According to ML-r2SCAN+U, MgMnO4Zn [#74] (remark: without LO-TO splitting) has a highest zone-center phonon frequency of 690 cm⁻¹.
At the ML-HSE06 level, a N-on-O substitution in AgGaO4Si [#82] (remark: further charges may be stable) shows a transition level above valence band (0/-1) of 2.25 eV.
At the ML-r2SCAN level, amorphous Si79Al13Sc8 oxynitride with 33% N (remark: a learned potential made the glass) shows a formation energy of -2.29 eV/atom.
According to ML-r2SCAN+rVV10 with HSE06 band edges, a Zr3Al3C5(0001)/Mg2NF(101) Schottky contact (remark: this method failed a lab check) has an electron barrier of 1.07 eV.
According to ML-r2SCAN+rVV10, SrSn(010) on HfGeO4(112) (remark: this method failed a lab check) has a work of separation of 1.70 J/m².
According to ML-r2SCAN+rVV10 with HSE06 band edges, SrO2(001) on a CeO2(110) substrate, fit 2 has a valence offset (film less substrate) of 0.53 eV.
At the ML-r2SCAN level, CCd3Sb2V6 [#2] shows a resistivity at 300 K of 106 μΩ cm.
According to ML-r2SCAN, hafnium in aluminum at 600 K has a free energy of segregation to grain boundaries of -0.33 eV.
According to ML-r2SCAN+rVV10, a-La19Ge37Sb44 (remark: a learned potential made the glass) has a density of 6.04 g/cm³.
According to ML-r2SCAN, amorphous 75.4Lu2O3·24.6SiO2 (remark: a learned potential made the glass) has a static dielectric constant of 13.8.
At the ML-BEEF-vdW, on RPBE's structures level, a Hf5In2N3(0001) slab [#166] shows an adsorption energy of O by BEEF-vdW of -3.20 eV.
According to ML-r2SCAN, Ca2PdRh4Sb3 [#115] has an estimated band gap of 0.00 eV.
According to ML-r2SCAN+rVV10, amorphous 41.2Y2O3·47.3ZrO2·11.5Ta2O5 (remark: a learned potential made the glass) has a formation energy of -3.69 eV/atom.
According to ML-r2SCAN, AsK2Na [#194] has an electronic permittivity of 6.07.
At the ML-r2SCAN level, an AlHf2Tc(113) slab [#123] shows a surface energy of 2.36 J/m².
At the ML-r2SCAN level, rhenium in copper at 850 K shows a free energy of segregation to grain boundaries of -0.26 eV.
At the ML-rev-vdW-DF2 level, In5Se [#123] shows an estimated band gap of 0.00 eV.
At the ML-r2SCAN level, Ni3S4Si [#31] shows a plasma frequency of 0.88 eV.
At the ML-r2SCAN level, a NiPt2SbSe2(001) slab [#4] shows a surface energy of 0.57 J/m².
At the ML-r2SCAN with HSE06 band edges level, the Al vacancy in AlBN2 [#6] (remark: further charges may be stable) shows a transition level above valence band (+1/0) of 1.19 eV.
At the ML-r2SCAN level, W49Fe37B14 amorphous alloy (remark: a learned potential made the glass; the modulus is about 15% above a fully relaxed glass's) shows a Young's modulus of 206 GPa.
At the ML-HSE06 + spin-orbit coupling level, the Ge/GaAsSb (25% Sb) heterojunction (substrate: Ge0.96875Sn0.03125(001)) (remark: this method failed a lab check) shows an electron barrier from the first layer into the second of 0.02 eV.
At the ML-HSE06 level, a N-on-C substitution in B13C2Li [#74] (remark: further charges may be stable) shows a transition level above valence band (+1/0) of 1.48 eV.
At the ML-r2SCAN+rVV10 level, the neutral O vacancy in FGeLiO2 [#62] (O-rich) shows a formation energy of 4.80 eV.
According to ML-r2SCAN, NaO6PdSr3 [#167] has a shear modulus of 53 GPa.
At the ML-r2SCAN level, a Fe3Cr gate on ZrO2, interfacial oxygen 4.5 nm⁻² (remark: a learned potential made the glass; this method failed a lab check) shows an effective work function of 4.48 eV.
According to ML-HSE06, Ac2Ba2N10Np2Rb [#2] has an estimated band gap of 1.25 eV.
According to ML-r2SCAN+rVV10, the Bi(0001)/M′-fergusonite-type YTaO4(−111) interface (remark: this method failed a lab check) has a work of separation of 0.33 J/m².
At the ML-HSE06 level, CaMn3O8Zn2 [#12] shows an estimated band gap of 1.53 eV.
At the ML-r2SCAN+rVV10 level, Rb3Hg2MnI9 [P21] shows an estimated band gap of 1.57 eV.
At the ML-r2SCAN level, O3Rb3Sc [#12] shows an estimated band gap of 3.04 eV.
At the ML-r2SCAN level, C18H10N2O [P1] shows a hole mass of 6.1 m_e.